- β-Mg₂Si, Mgᵢ defect: ML-hybrid DFT (HSE06) (remark: further charges may be stable) (+/0) defect level above the top of the valence band 0.53 eV
- trigonal MgCd₂P₂ (space group P3̄m1), Cdᵢ defect: ML-r2SCAN+rVV10 with HSE06 band edges (remark: further charges may be stable) (+/0) defect level above the top of the valence band 1.05 eV
- orthorhombic BaSnF₆ (space group Cmme), V(F) defect: ML-DD-RSH-CAM (remark: further charges may be stable) (+/0) defect level above the top of the valence band 8.48 eV
- B3AlN4 (space group Pm), interstitial B: ML-hybrid DFT (HSE06) (remark: further charges may be stable) (+/0) defect level above the top of the valence band 3.37 eV
- tetragonal ScVO₄ (space group I4₁/a), I(O) defect: ML-r2SCAN with HSE06 band edges (remark: further charges may be stable) (+/0) defect level above the top of the valence band 2.72 eV
- tetragonal MgBeTe₂ (space group I4̄2d), Te(Mg) defect: ML-hybrid DFT (HSE06) (remark: further charges may be stable) (+/0) defect level above the top of the valence band 0.67 eV
- tetragonal BaLa₂PtO₅ (space group P4/mbm), Cd(Ba) defect: ML-r2SCAN with HSE06 band edges (remark: further charges may be stable) (+/0) defect level above the top of the valence band 0.54 eV
- monoclinic RbGaCr₂O₈ (space group C2/m), F(O) defect: ML-hybrid DFT (HSE06) (remark: further charges may be stable) (+/0) defect level above the top of the valence band 2.01 eV
- AgHf2TeO8 (space group Cmmm), Te on Hf's site: ML-hybrid DFT (HSE06) (remark: further charges may be stable) (+/0) defect level above the top of the valence band 0.98 eV
- MgSiAs2 (space group I-42d), V on Mg's site: ML-r2SCAN with HSE06 band edges (remark: further charges may be stable) (+/0) defect level above the top of the valence band 0.69 eV
- Zr2ON2 (space group P1), interstitial Zr: ML-hybrid DFT (HSE06) (remark: further charges may be stable) (+/0) defect level above the top of the valence band 2.64 eV
- AgZn2InS4 (space group I-42m), Gd on Zn's site: ML-r2SCAN with HSE06 band edges (remark: further charges may be stable; 4f levels left out) (+/0) defect level above the top of the valence band 2.17 eV
- rhombohedral Ba₁₃Er₆Te₂S₂₀ (space group R3̄), Baᵢ defect: ML-r2SCAN+rVV10 with HSE06 band edges (remark: further charges may be stable; 4f levels left out) (+/0) defect level above the top of the valence band 2.43 eV
- monoclinic GaSbO₄ (space group P2₁/c), Hᵢ defect: ML-hybrid DFT (HSE06) (remark: further charges may be stable) (+/0) defect level above the top of the valence band 3.18 eV
- orthorhombic BaYLiSe₃ (space group Cmcm), Y(Ba) defect: ML-hybrid DFT (HSE06) (remark: further charges may be stable) (+/0) defect level above the top of the valence band 2.35 eV
- Mg2TiO4 (space group P4122), N on O's site: ML-hybrid DFT (HSE06) (remark: further charges may be stable) (+/0) defect level above the top of the valence band 1.80 eV